| compound | symmetry | theory | ε″ (interband, 2 eV) |
|---|---|---|---|
| tetragonal ScDy<sub>8</sub> | I4/mmm, No. 139 | ML-DFT-r2SCAN | 15.1 |
| monoclinic ZrPt<sub>2</sub>Sb<sub>2</sub> | P2<sub>1</sub>/m, No. 11 | ML-DFT-r2SCAN | 20.2 |
| tetragonal ThAl<sub>21</sub>InCu<sub>5</sub>W | P4/mmm, No. 123 | ML-DFT-r2SCAN | 31.3 |
| hexagonal Nb<sub>4</sub>InAlC<sub>2</sub> | P-6m2, No. 187 | ML-DFT-r2SCAN | 15.5 |
| tetragonal CaGe<sub>2</sub>In<sub>3</sub> | P4/mmm, No. 123 | ML-DFT-r2SCAN | 25.3 |
| Ba4InGa10AgPt6 | Cmcm | ML-DFT-r2SCAN | 16.0 |
| Zr13ZnFe5 | I-43m | ML-DFT-r2SCAN | 24.6 |
| orthorhombic La<sub>5</sub>NiIn<sub>2</sub> | Pbam, No. 55 | ML-DFT-r2SCAN | 18.4 |
| tetragonal Rh<sub>4</sub>Pd<sub>5</sub>As<sub>4</sub> | I4/m, No. 87 | ML-DFT-r2SCAN | 19.0 |
| monoclinic Ca<sub>2</sub>TaZn<sub>3</sub>Ge<sub>2</sub> | C2/m, No. 12 | ML-DFT-r2SCAN | 18.2 |
| LaZr4Pd3O4 | Cmcm | ML-DFT-r2SCAN | 12.2 |
| Zn2In2Ni13Pd2Pt5 | P21/m | ML-DFT-r2SCAN | 19.7 |
| monoclinic Zr<sub>3</sub>MoPt<sub>3</sub>Rh<sub>3</sub>Au<sub>3</sub> | P2/m, No. 10 | ML-DFT-r2SCAN | 28.1 |
| orthorhombic Lu<sub>2</sub>Ni<sub>6</sub>Sb<sub>8</sub>Pt<sub>4</sub>W | Cmcm, No. 63 | ML-DFT-r2SCAN | 20.4 |
| monoclinic MoCo<sub>2</sub>Mg<sub>8</sub> | C2/m, No. 12 | ML-DFT-r2SCAN | 23.8 |
| hexagonal Mg<sub>3</sub>In<sub>2</sub>B<sub>2</sub> | P-6m2, No. 187 | ML-DFT-r2SCAN | 16.5 |